Learned estimates of DFT results for known or invented materials (not first-principles results):

crystal	symmetry	method	result
Sr6Sb2TeC3	C2/m	ML-r2SCAN+rVV10	Young's modulus 52 GPa
Cu$_2$Au$_5$Te	I4/mcm, No. 140	ML-r2SCAN meta-GGA	real part of the dielectric function at 633 nm -8.3
Nb$_3$Mo$_3$SiSn	R3, No. 146	ML-r2SCAN meta-GGA	Young's modulus 283 GPa
Ca$_2$Sc$_6$ON	Fm$\bar{3}$m, No. 225	ML-r2SCAN meta-GGA	reflectance at 650 nm 47.3 %